Approximate values from a learned model (not first-principles results)

With ML-r²SCAN, we obtain for LaPt2Cu3 [Cmmm] a resistivity at 300 K of 14.8 μΩ cm.
Calculations on Nb6Ag2Au3Se15S3 [C2] with ML-r2SCAN+rVV10 yield a shear modulus of 15.2 GPa.